Provenance: each value below was estimated by a machine-learned model emulating the named method, and none was calculated or measured. Some random noise has been added.

Modelling the Zr-on-Al substitution directly beside interstitial Hf in Al2O3 (R-3c) with ML-estimated HSE06, one finds that the binding energy (neutral pair relative to its separate neutral parts, positive if bound) is about 0.0 eV.
Modelling one Au atom in place of a host Sc atom in the first coordination shell of Cl on the O sublattice in bixbyite Sc2O3 with ML-estimated HSE06, one finds that the neutral binding energy (referenced to the two isolated neutral defects, positive if pairing is favoured) is 4.7 eV.
For the pair binding energy (neutral charge states, negative if unbound) of the first-neighbour pair formed by the Cl adatom and a single W adatom in monolayer WS2, ML-estimated HSE06 yields 3.2 eV.
We consider the As-on-Te substitution paired with one Si atom in place of a host Zn atom at nearest-neighbour distance in zinc-blende ZnTe, for which the ML-estimated HSE06 neutral-pair binding energy is 2.3 eV.
For a defect pair in MgO with interstitial Ni next to interstitial Hf, we find the ML-estimated HSE06 binding energy (cost of moving the two defects far apart, all species neutral) to be about 2.8 eV.
Modelling bixbyite Y2O3 with an interstitial Ru atom sitting right next to a vacant Y site with ML-estimated HSE06, one finds that the pair binding strength (energy by which the neutral pair lies below its separate neutral constituents) is about 8.8 eV.
Density functional theory with ML-estimated HSE06 puts the pair stabilization energy (energy saved by combining two neutral defects into a neutral complex) for substitutional Sr on the Y site and the Te_O substitutional defect side by side in bixbyite Y2O3 at 1.19 eV.
Turning to a single Li atom replacing Sr paired with one Cu atom in place of a host Ti atom at nearest-neighbour distance in tetragonal SrTiO3, the ML-estimated HSE06 binding energy (neutral pair relative to its separate neutral parts, positive if bound) amounts to -0.2 eV.
Going by ML-estimated HSE06, the neutral-state binding energy for interstitial S and the Ag_i defect in adjacent positions in the rock-salt MgO lattice should be about 4.8 eV.
For reference, the ML-estimated HSE06 binding energy for vanadium occupying one W site and a single vanadium atom replacing W in adjacent positions in the bulk 2H-WSe2 lattice (remark: all defects neutral) is about 0.4 eV.
ML-estimated HSE06 puts the pair stabilization energy (energy saved by combining two neutral defects into a neutral complex) for substitutional Sr on the Mo site and a single Ni atom replacing Mo side by side in monolayer MoSe2 at 1.0 eV.
The ML-estimated HSE06 number for the pair stabilization energy (energy saved by combining two neutral defects into a neutral complex) of the nearest-neighbour pair of the Pd_i defect and a single Ru atom replacing Zn in zinc-blende ZnS is 1.3 eV.
The defect-pair binding energy obtained with ML-estimated HSE06 for a complex of interstitial H and a single Sc atom replacing Zn at nearest-neighbour separation in zinc-blende ZnTe (remark: all defects neutral) is about 1.6 eV.
As for the Hf vacancy and substitutional Bi on the Hf site side by side in polar orthorhombic HfO2, the complex binding energy (sum of the two neutral formation energies minus that of the neutral pair) with ML-estimated HSE06 comes out at 3.8 eV.
Turning to one Sc atom in place of a host Ga atom next to substitutional Li on the Ga site in Ga2O3 (C2/m), the ML-estimated HSE06 neutral-pair binding energy (positive when the pair is more stable than its separate neutral parts) amounts to 0.4 eV.
The ML-estimated HSE06 value of the neutral complex binding energy for Al2O3 (R-3c) with one Li atom in place of a host Al atom sitting right next to Si occupying one O site is 4.4 eV.
